| compound | space group | functional | figure of merit ρ0λ [×10⁻¹⁶ Ω m²] |
|---|---|---|---|
| Au3 Bi1 Ca4 | I4/mmm | ML-r²SCAN | 19.3 |
| Ge4 Ir1 Rh1 Y2 | Amm2 | ML-r²SCAN | 14.5 |
| Ag1 Ca4 Cu1 Ga4 | P-3m1 | ML-r2SCAN+rVV10 | 22.1 |
| Al3 In2 N1 Sc3 | P-62m | ML-r²SCAN | 19.8 |
| Cd2 Ho1 | P6/mmm | ML-r²SCAN | 11.3 |
| Ga5 Ir4 Sc1 | P4/mmm | ML-r²SCAN | 17.6 |
| Co1 Cu8 Mo1 Pd10 | P4/mmm | ML-r²SCAN | 14.0 |
| Na5SnBi4 | P4/mmm | ML-r2SCAN+rVV10 | 15.2 |
| Au1 B3 Fe1 | Cmcm | ML-r²SCAN | 26.1 |
| P6 Pd6 Sb2 Ti7 | I4/mmm | ML-r²SCAN | 24.2 |
| Os1 Pt3 Te6 | R3 | ML-r²SCAN | 31.6 |
| Al18 Ba6 Bi27 Mn8 Y3 | R-3m | ML-r²SCAN | 77 |
| Al8 Hf3 Nb1 | F-43m | ML-r²SCAN | 21.1 |
| Ir1 Mo1 Rh2 | P4/mmm | ML-r²SCAN | 7.1 |
| La4Mn8Si2As3Pt3 | Fm-3m | ML-r²SCAN | 51.6 |
| Ca1 H6 Re2 Zr1 | P-43m | ML-r²SCAN | 17.8 |